# Learned estimates of DFT results for real and hypothetical materials (not calculations)

ML-HSE06 hybrid DFT run on YAlO2S (space group P4mm), Br on O's site (remark: further charges may be stable) finished: charge-state transition level (0/-1) referenced to the VBM = 4.23 eV